Estimates from a network trained on simulations for possibly hypothetical materials (not calculations):

In₂O₂₁S₂Sr₈Th₂(103) slab [P4̄2₁m]; ML-r²SCAN+rVV10; ionization potential 4.46 eV
AlHf₂Pd₂Sb(211) slab [I4̄2d]; ML-r2SCAN; ionization potential 4.06 eV
O₂Si(100) slab [I4̄2d]; ML-r2SCAN; ionization potential 8.42 eV
NaAgPuS3 [P21/m], (20-3) surface; ML-r²SCAN+rVV10; ionization potential 4.90 eV
CuS₇SnTb₃(101̄0) slab [P6₃]; ML-r2SCAN (remark: 4f levels left out); ionization potential 5.82 eV
CaF2 [Pbca], (211) surface; ML-r2SCAN; ionization potential 8.16 eV
B₆In₅O₁₈Os(022̄1) slab [P3̄]; ML-r2SCAN; ionization potential 5.21 eV
CaGeO₆Se(310) slab [Pna2₁]; ML-r2SCAN; ionization potential 6.96 eV
Y2HgO4 [P-3m1], (01-11) surface; ML-r2SCAN; ionization potential 5.86 eV
CO₄P(001) slab [P2₁/m]; ML-r²SCAN+rVV10; ionization potential 8.41 eV
LiRbTe₃(001) slab [C2/c]; ML-r2SCAN; ionization potential 4.08 eV
CdLa₂O₄(111) slab [Pbam]; ML-r2SCAN; ionization potential 4.72 eV
F₆K₂Si(112̄0) slab [P6₃mc]; ML-r2SCAN; ionization potential 8.80 eV
CuFeO2 [R3c], (11-20) surface; ML-r²SCAN+U; ionization potential 5.34 eV
Pb3TeSe2 [P-3m1], (10-12) surface; ML-r²SCAN+D4; ionization potential 4.66 eV
Mo₃Ni₂O₈(100) slab [C2/m]; ML-PBEsol; ionization potential 4.65 eV
GaO₃P(111) slab [C2/c]; ML-r²SCAN+rVV10; ionization potential 6.12 eV
CaGa₃LaOS₆(010) slab [P2₁]; ML-r²SCAN+rVV10; ionization potential 6.01 eV
HNaO₅Si₂(100) slab [P1]; ML-r²SCAN+rVV10; ionization potential 6.81 eV
weberite-type F₇InMgNa₂(100) slab; ML-r2SCAN; ionization potential 8.21 eV
LaMgInS4 [P4122], (110) surface; ML-r²SCAN+rVV10; ionization potential 5.87 eV
Be₃MgSe₄(001) slab [I4̄2m]; ML-r2SCAN; ionization potential 6.21 eV
BaNbO₆Sb(101̄1) slab [P3̄1c]; ML-r2SCAN; ionization potential 6.81 eV
NH [P21/c], (102) surface; ML-r2SCAN; ionization potential 5.88 eV